Estimated by a model fitted to DFT

Fm-3m CeO2(111) on Ia-3 Sc2O3(110) by ML-r2SCAN+rVV10 => ideal work of separation (W_sep) 1.13 J/m2
film of cubic NbC (100) on orthorhombic KO (110) by ML-r2SCAN+rVV10 (remark: this method failed a lab check: work of separation) => ideal work of separation (W_sep) 0.77 J/m2
film of cubic YP (100) on A15 W (110) by ML-r2SCAN+rVV10 => ideal work of separation (W_sep) 2.7 J/m2
film of rhombohedral PdCoO2 (01-12) on B2 TmTl (100) by ML-r2SCAN+rVV10 => ideal work of separation (W_sep) 3.92 J/m2
film of orthorhombic CsCuO (110) on α-CaF2 (111) by ML-r2SCAN+rVV10 => ideal work of separation (W_sep) 0.2 J/m2
film of cubic RbI (100) on orthorhombic CuSbS2 (100) by ML-r2SCAN+rVV10 => ideal work of separation (W_sep) 0.22 J/m2
film of B1 ErAs (100) on C49 ZrSi2 (010) by ML-r2SCAN+rVV10 => ideal work of separation (W_sep) 2.05 J/m2
film of body-centered cubic Nb (110) on rhombohedral SmSI (0001) by ML-r2SCAN+rVV10 (remark: this method failed a lab check: work of separation) => ideal work of separation (W_sep) 0.79 J/m2
Nb-ended Nb2AlC (0001) covered by Zn (0001) by ML-r2SCAN+rVV10 (remark: this method has passed no lab check, and failed one on pairs that react) => separation work 3.43 J/m2
Im-3m Nb(111) on R-3m RbYS2(10-14) by ML-r2SCAN+rVV10 (remark: this method failed a lab check: work of separation) => ideal work of separation (W_sep) 1.31 J/m2
C2/c SrAl4O7(001) on Pm-3m Ca3PN(110) by ML-r2SCAN+rVV10 => ideal work of separation (W_sep) 1.51 J/m2
Pm-3n Nb3Te(100) on Fm-3m Al(111) by ML-r2SCAN+rVV10 => ideal work of separation (W_sep) 2.98 J/m2
film of cubic ZrC (100) on orthorhombic VB (111) by ML-r2SCAN+rVV10 => ideal work of separation (W_sep) 3.63 J/m2
film of L12 TmIn3 (100) on tetragonal W2B (101) by ML-r2SCAN+rVV10 => ideal work of separation (W_sep) 3.24 J/m2
I4/mcm Ta5Si3(101) on Pnna BiTaO4(010) by ML-r2SCAN+rVV10 (remark: this method failed a lab check: work of separation) => ideal work of separation (W_sep) 2.65 J/m2
film of cubic Ir (100) on rhombohedral LaAlO3 (01-12) by ML-r2SCAN+rVV10 (remark: this method failed a lab check: work of separation) => ideal work of separation (W_sep) 1.69 J/m2
film of rhombohedral Zr3O (0001) on hexagonal CuAlO2 (11-20) by ML-r2SCAN+rVV10 (remark: this method failed a lab check: work of separation) => ideal work of separation (W_sep) 2.27 J/m2
R-3m HgIn(01-12) on Pnma Ru4Si3(001) by ML-r2SCAN+rVV10 => ideal work of separation (W_sep) 2.08 J/m2
film of cubic ZrMo2 (100) on cubic ScPt3 (110) by ML-r2SCAN+rVV10 => ideal work of separation (W_sep) 5.36 J/m2
film of hexagonal Mg (0001) on cubic Ir (111) by ML-r2SCAN+rVV10 => ideal work of separation (W_sep) 3.56 J/m2
film of hexagonal WC (11-20) on cubic ZnGa2O4 (111) by ML-r2SCAN+rVV10 (remark: this method failed a lab check: work of separation) => ideal work of separation (W_sep) 3.29 J/m2
film of orthorhombic CoGe2 (110) on hexagonal InN (11-20) by ML-r2SCAN+rVV10 (remark: this method failed a lab check: work of separation) => ideal work of separation (W_sep) 2.23 J/m2
film of MgCu2-type YPt2 (111) on cubic Si (100) by ML-r2SCAN+rVV10 (remark: this method failed a lab check: work of separation) => ideal work of separation (W_sep) 3 J/m2
film of cubic TmAu (111) on trigonal CaMg2Bi2 (0001) by ML-r2SCAN+rVV10 (remark: this method failed a lab check: work of separation) => ideal work of separation (W_sep) 1.81 J/m2
SrSnO3 (001) covered by Nb (110) by ML-r2SCAN+rVV10 (remark: this method failed a lab check: a work of adhesion's change between two substrates) => separation work 3.94 J/m2
film of monoclinic Nb2O5 (100) on trigonal CaMg2Sb2 (10-11) by ML-r2SCAN+rVV10 => ideal work of separation (W_sep) 0.92 J/m2
film of hexagonal Mg (0001) on cubic Rb2Te (111) by ML-r2SCAN+rVV10 (remark: this method failed a lab check: work of separation) => ideal work of separation (W_sep) 0.31 J/m2
film of cubic PbS (111) on tetragonal SrHBr (001) by ML-r2SCAN+rVV10 => ideal work of separation (W_sep) 0.19 J/m2
R-3c Fe2O3(10-11) on Pnma MoO3(100) by ML-r2SCAN+rVV10 => ideal work of separation (W_sep) 0.32 J/m2
β-gallia-type Al2O3 (100) covered by Pb (001) by ML-r2SCAN+rVV10 (remark: this method failed a lab check: a work of adhesion's change between two substrates) => separation work 0.36 J/m2
Co-ended CoSi (111) covered by Sr (001) by ML-r2SCAN+rVV10 (remark: this method has passed no lab check, and failed one on pairs that react) => separation work 1.95 J/m2
film of hexagonal LaZn5 (10-10) on rhombohedral Sb2Te3 (0001) by ML-r2SCAN+rVV10 (remark: this method failed a lab check: work of separation) => ideal work of separation (W_sep) 1.29 J/m2